Approximate values from a learned model for real and hypothetical materials.

[ML-r2SCAN shifted to the HSE06 gap] SrPF5 (Pbcm): coefficient of direct absorption for 589 nm light = 0.0 per μm
[ML-r²SCAN] Zn3IrSi4 (zinc iridium silicide) (R3, #146): elastic tensor component C11 = 203 GPa
[ML-r2SCAN+SOC] Ca2GdAgS4 (calcium gadolinium silver sulfide) (P2/m, #10): spin-splitting parameter α of the valence band = 0.0000 eV Å
[ML-r²SCAN] SrZn2CrN4 (strontium zinc chromium nitride) (Pmn2_1, #31), at 300 K: median τph (heat carriers) = 19.6 ps
[ML-r²SCAN] Sr2P6O11 (P1, #1): longitudinal g_max = 161 mV m/N
[ML-r²SCAN] Zn3BiCd2O6 (C2/m): Debye temperature from the first moment of the phonon density of states = 474 K
[ML-r²SCAN] Co2FeCr2As4P (P2_1/m, #11): elastic tensor component C11 = 212 GPa
[ML-r2SCAN+SOC] Ta3SiSn2RhAu2 (F-43m, #216): r²SCAN bandgap including SOC = 0.69 eV
[ML-r²SCAN] intermetallic LiAg2In4 (P4/mmm, #123): Poisson coefficient = 0.345
[ML-r²SCAN] intermetallic Ca2IrAu2 (C2/m, #12): wavelength of the dip in reflectivity = 576 nm
[ML-r2SCAN+rVV10] CuSrO2 (copper strontium oxide) (Cmme, #67): μ0M = 0.000 T
[ML-r2SCAN, against HSE06's band edges] LaBiO3 (lanthanum bismuth oxide) (R3c, #161), interstitial nickel (Ni_{i}): ionisation energy of the defect's deepest level with respect to the closer band edge = 2.15 eV